According to ML-r2SCAN+rVV10, the (102) facet of tetragonal NaNi2SbSe4 (space group I-4, no. 82) has a surface energy of 0.4 J/m². According to ML-r2SCAN+rVV10, MgHgZn2Te4 (space group I-4) (at 300 K) has an isotopically pure lattice thermal conductivity of 2.3 W m-1 K-1. According to ML-DFT-r2SCAN, the Ti host with Y solute at T = 600 K has a GB segregation free energy of -0.3 eV. At the ML-DFT-r2SCAN level, orthorhombic YbFe2NP (space group Cmcm, no. 63) shows a bulk modulus of 123 GPa. At the ML-r2SCAN, quasi-harmonic to first order level, triclinic Ba4Ra2H9F3 (space group P-1, no. 2) shows a r2SCAN-calculated average linear thermal expansivity at T = 300 K of 18 ×10⁻⁶ K⁻¹. At the ML model of a calculation of effective masses (r2SCAN on HSE06's structure, without spin-orbit coupling) level, monoclinic Nb2Ga2MoWO14 (space group Cm, no. 8) shows an average effective mass of holes of 4 m_e. According to ML-r2SCAN+rVV10, cubic KSrSb (space group F-43m, no. 216) (for T = 300 K) has an isotopically pure lattice thermal conductivity of 2.8 W m-1 K-1. At the ML-DFT-r2SCAN level, a single tin impurity atom in fcc Pt shows an E_sol relative to the pure solute element of -1.4 eV. According to ML-DFT-r2SCAN, hexagonal MgPdAl (space group P-62m, no. 189) has an intrinsic resistivity at 300 K of 14 micro-ohm cm. According to ML-r2SCAN+rVV10, amorphous Si87Ge8Sr5 oxide (remark: a learned potential made the glass) has a Young's modulus E of 64 GPa. At the ML-r2SCAN+U level, monoclinic Hf2NbVO6 (space group C2/m, no. 12) shows a m_h of 4 m_e. At the ML-DFT-r2SCAN level, the (10-2) surface of Sr6GePAu4 (space group P21/m) shows a work function of 2.6 eV. At the ML-r2SCAN+rVV10 level, a-HfO2-SiO2-P2O5 (molar ratio 83.2:11.6:5.3) (remark: a learned potential made the glass) shows a formation energy E_f of -3.5 eV/atom. At the ML-DFT-r2SCAN level, a-La0.43Ge0.32Si0.25O1.3N0.32 (remark: a learned potential made the glass) shows an ε(0) of 16. According to ML-HSE06 + SOC, GaSb/In0.625Al0.375P0.6875Sb0.3125 on InP(001) (remark: this method failed a lab check) has a CBO (In0.625Al0.375P0.6875Sb0.3125 − GaSb) of -0.1 eV. At the ML-DFT-r2SCAN level, Pt2ZnSc (space group I4/mmm) shows a plasma energy of 6.0 eV. According to an ML model of the study of a defect (r2SCAN+rVV10, against HSE06's band edges, with one trapped carrier's self-interaction removed), O on Cl's site in K4Sn2Pb2BrCl7F4 (space group P21/c) (remark: further charges may be stable) has an energy of formation of the defect with the Fermi energy at the gap centre, in the growth limit that favours it of 1.0 eV. According to ML-DFT-HSE06, Mg2BaS3 (space group Cc) has a high-frequency dielectric constant of 4.1. According to ML-r2SCAN+rVV10 with HSE06 band edges, K (110)/spinel-structured ZnGa2O4 (001) has an electron Schottky barrier of 0.0 eV. According to ML-r2SCAN+rVV10, tetragonal Bi2OS2 (001)/rhombohedral NaLuS2 (10-14) (remark: this method failed a lab check) has a work of separation of 0.7 J/m². According to ML-r2SCAN+rVV10, the LiTa2O2Br6 bilayer (remark: this method failed a lab check) has a work of separation of 0.23 J/m². According to ML-r2SCAN+rVV10, C18H6F18N2 (space group P-1) has an electron effective mass of 5 m_e. At the ML-DFT-r2SCAN level, a neutral vacancy on the N sublattice (V(N)) in monoclinic LaMgZnNbN4 (space group Cc, no. 9) (under nitrogen-rich conditions) shows a defect formation enthalpy ΔH_f of 3.2 eV. At the ML-DFT-r2SCAN level, monoclinic Nb4VP3O20 (space group Cm, no. 8) (remark: without LO-TO splitting) shows a highest Γ-point phonon frequency of 1178 cm-1.